formula & symmetry & method & hole mass [m_e] \\
\hline
SrBi2F12 & No. 1 & ML-r2SCAN+rVV10 & 23.2 \\
Rb2BaThSe4 & No. 10 & ML-r2SCAN+rVV10 & 1.22 \\
tilasite (CaMg(AsO4)F) & - & ML-r²SCAN & 6.5 \\
CsYbMo2O8 & No. 82 & ML-r²SCAN & 9.6 \\
NiTa2O7 & P1 & ML-r2SCAN+U & 4.0 \\
RbInO2 & No. 166 & ML-r²SCAN & 2.63 \\
KPb2CeBr8 & No. 10 & ML-r2SCAN+rVV10 & 26.0 \\
HgCdS2 & No. 156 & ML-r2SCAN+rVV10 & 0.97 \\
NaF·2H2O & No. 14 & ML-r2SCAN+rVV10 & 16.6 \\
PbLu2F8 & No. 12 & ML-r²SCAN & 5.2 \\
K2FeGeO4 & No. 29 & ML-r²SCAN & 22.9 \\
Na3LiNiZnO6 & No. 5 & ML-r2SCAN+U & 5.0 \\
Fr4KI5 & No. 87 & ML-r2SCAN+rVV10 & 3.09 \\
Cs2HfBr4Cl2 & No. 2 & ML-r2SCAN+rVV10 & 2.22 \\
Lu2NiAlO6 & P21/c & ML-r2SCAN+U & 3.21 \\
Rb6Tl3Sn3MoBr20 & No. 62 & ML-r2SCAN+U+rVV10 & 1.40 \\